# Neural-network predictions for known or invented materials

Crystal & Symmetry & Method & Estimated ∂Eg/∂(ln V) [eV] \\
\hline
TaCd₄Ga₂Sb₅O₁₉ & No. 146 & ML-r²SCAN & -2.79 \\